{"compound": "ScMnPt2", "space_group": "P4/mmm", "method": "ML-r²SCAN", "permittivity at 633 nm (ε1)": 2}
{"compound": "BaY3Mg14Sc2", "space_group": "P-3m1", "method": "ML-r²SCAN", "permittivity at 633 nm (ε1)": -8}
{"compound": "Mg4Pd2Pt2Rh2Au", "space_group": "Imm2", "method": "ML-r²SCAN", "permittivity at 633 nm (ε1)": -6}
{"compound": "HfNi4Ir", "space_group": "F-43m", "method": "ML-r²SCAN", "permittivity at 633 nm (ε1)": -5}
{"compound": "CaTiV2ZnTe", "space_group": "P4/nmm", "method": "ML-r²SCAN", "permittivity at 633 nm (ε1)": 7}
{"compound": "AgCuGa", "space_group": "Cmcm", "method": "ML-r²SCAN", "permittivity at 633 nm (ε1)": -10}
{"compound": "Ca8NiCu2", "space_group": "C2/m", "method": "ML-r2SCAN+rVV10", "permittivity at 633 nm (ε1)": -8}
{"compound": "Hf4RuAl3", "space_group": "I4/mmm", "method": "ML-r²SCAN", "permittivity at 633 nm (ε1)": 3}
{"compound": "Mn2Cr2Ni2GaAl", "space_group": "P-4m2", "method": "ML-r²SCAN", "permittivity at 633 nm (ε1)": 5}
{"compound": "Ca2Ir2Ga3Sn", "space_group": "Cm", "method": "ML-r²SCAN", "permittivity at 633 nm (ε1)": -5}
{"compound": "Y2NbRh4As3", "space_group": "P-4m2", "method": "ML-r²SCAN", "permittivity at 633 nm (ε1)": 11}
{"compound": "LaPd2As", "space_group": "Pnma", "method": "ML-r²SCAN", "permittivity at 633 nm (ε1)": 8}
{"compound": "Ca6Ce9V13O42", "space_group": "R-3", "method": "ML-r²SCAN", "permittivity at 633 nm (ε1)": 4}
{"compound": "Ba2SrGa2Ge2", "space_group": "Immm", "method": "ML-r²SCAN", "permittivity at 633 nm (ε1)": 10}
{"compound": "SrMg8Al4", "space_group": "I4/mmm", "method": "ML-r²SCAN", "permittivity at 633 nm (ε1)": -25}
{"compound": "La5Al4", "space_group": "Amm2", "method": "ML-r²SCAN", "permittivity at 633 nm (ε1)": -4}
{"compound": "La2Y2Mg", "space_group": "C2/m", "method": "ML-r²SCAN", "permittivity at 633 nm (ε1)": -10}
{"compound": "Nd2IrAl3", "space_group": "P63/mmc", "method": "ML-r²SCAN", "permittivity at 633 nm (ε1)": 5}
{"compound": "SrAgAu", "space_group": "P-62m", "method": "ML-r²SCAN", "permittivity at 633 nm (ε1)": -8}
{"compound": "ZrGa3", "space_group": "Pm-3m", "method": "ML-r²SCAN", "permittivity at 633 nm (ε1)": -7}
{"compound": "SrSc2Pd9", "space_group": "R-3m", "method": "ML-r²SCAN", "permittivity at 633 nm (ε1)": -7}
{"compound": "TbV2Al20", "space_group": "Fd-3m", "method": "ML-r²SCAN", "permittivity at 633 nm (ε1)": -15}
{"compound": "Mg4W3Sn2", "space_group": "I-4", "method": "ML-r²SCAN", "permittivity at 633 nm (ε1)": 9}
{"compound": "SrSiGe3", "space_group": "P63mc", "method": "ML-r²SCAN", "permittivity at 633 nm (ε1)": 15}
{"compound": "Bi20H28AuSe6", "space_group": "P-1", "method": "ML-r2SCAN+rVV10", "permittivity at 633 nm (ε1)": 8}
{"compound": "Mo2Ge2C", "space_group": "P63/mmc", "method": "ML-r²SCAN", "permittivity at 633 nm (ε1)": 9}
{"compound": "Mn2BiB2", "space_group": "P3", "method": "ML-r²SCAN", "permittivity at 633 nm (ε1)": 2}
{"compound": "Hf10FeCu3C6", "space_group": "I4/m", "method": "ML-r²SCAN", "permittivity at 633 nm (ε1)": 2}
{"compound": "Cu2Zn", "space_group": "P21/c", "method": "ML-r²SCAN", "permittivity at 633 nm (ε1)": -18}
{"compound": "Al3Zn2Cd6Cu14", "space_group": "C2/m", "method": "ML-r²SCAN", "permittivity at 633 nm (ε1)": -15}
{"compound": "Cd5Bi", "space_group": "Cmmm", "method": "ML-r²SCAN", "permittivity at 633 nm (ε1)": -25}
{"compound": "Ru6Co5Pd", "space_group": "Immm", "method": "ML-r²SCAN", "permittivity at 633 nm (ε1)": -21}